Estimated by a model fitted to DFT

At the ML-predicted HSE06 level, a single Ge atom replacing C and Na at an interstitial site on neighbouring sites in diamond shows a fixed-charge binding energy (q = +1) of -0.12 eV.

According to ML-HSE06, one H atom in an interstitial position and interstitial Li side by side in monoclinic HfO2 (P21/c) has a fixed-charge binding energy for H_i(-1) + Li_i(+1) → H_i–Li_i(0) of 0.6 eV.

According to ML-HSE06, N on O's site next to Na on Al's site in α-Al2O3 (R-3c) (remark: shallow levels aren't counted) has a position of the +2/+1 level above the VBM of 1.45 eV.

According to ML-estimated HSE06, the Zn_Al-Zn_Al complex in wurtzite AlN (P63mc) (remark: shallow levels aren't counted) has a transition level below conduction band (-1/-2) of 3.84 eV.

At the ML-HSE06 level, the Ba_Ga-V_O complex in β-Ga2O3 (C2/m) (remark: shallow levels aren't counted) shows a ε(+1/-1) referenced to the valence band edge of 3.51 eV.

According to estimated HSE06, a complex of the Li_i defect and S at a site normally held by C at nearest-neighbour separation in 4H-SiC (remark: shallow levels aren't counted) has a transition level below conduction band (+3/+1) of 1.44 eV.

At the ML-predicted HSE06 level, a complex of Li substituting for Zn and Mo replacing a Zn atom in wurtzite ZnO (remark: shallow levels aren't counted) shows an energy of the +2/+1 transition above the valence band top of 1.3 eV.

At the ML-estimated r2SCAN level, interstitially diffusing Si carrying total charge 0 in monoclinic ZrO2 shows a kinetic barrier to long-range diffusion of 2.23 eV.

At the surrogate HSE06 level, Si on In's site next to Te on P's site in zinc-blende InP shows an energy gain upon Si_In(+1) + Te_P(+1) → Si_In–Te_P(+2) of -0.44 eV.

At the estimated HSE06 level, a complex of As substituting for Ge and Ti replacing a Ge atom in argutite (GeO2) shows a pair binding energy at total charge -1 of 0.19 eV.

At the estimated r2SCAN level, Br on the O site paired with a O vacancy in the +1 charge state in SnO (P4/nmm) (tetragonal) shows an energy barrier for diffusion (excluding formation) of 2.02 eV.

According to ML-estimated r2SCAN, substitutional Na on the Ga sublattice diffusing with a Ga vacancy carrying total charge -5 in wurtzite GaN has a migration barrier of 2.19 eV.